Learned estimates of DFT results (not calculations).

With ML-r2SCAN+rVV10 with HSE06 band edges, we obtain for P21/m TaSe3(001) on R-3m TlErS2(0001) (remark: this method failed a lab check; 4f levels left out) an electron barrier of 2.09 eV.
Calculations on amorphous La37Hf34Sc29 oxynitride with 11% N with ML-DFT-r2SCAN (remark: a learned potential made the glass) yield a static dielectric constant of 22.7.